Machine-learning estimates for materials that may not exist (not calculations):

[ML-r2SCAN meta-GGA] MgZrTeO6 (P-31c): energy difference between the first and second conduction bands = 0.17 eV
[ML-r2SCAN+rVV10] cubic Ba4SiN4 (#218): energy difference between the first and second conduction bands = 0.17 eV
[ML-r2SCAN+rVV10] trigonal Ba7RaCl4O4F4 (#156): energy difference between the first and second conduction bands = 0.41 eV
[ML-r2SCAN+rVV10] monoclinic CsKMgBr4 (#11): energy difference between the first and second conduction bands = 1.20 eV
[ML-r2SCAN+rVV10] monoclinic As10H10N2 (#4): energy difference between the first and second conduction bands = 0.04 eV
[ML-r2SCAN+rVV10] Se3H2F3N (Aem2): energy difference between the first and second conduction bands = 0.31 eV
[ML-r2SCAN+rVV10] monoclinic Na4BaSi2Se6 (#5): energy difference between the first and second conduction bands = 0.34 eV
[ML-r2SCAN+rVV10] trigonal Np2Si2PO4F6 (#156): energy difference between the first and second conduction bands = 0.05 eV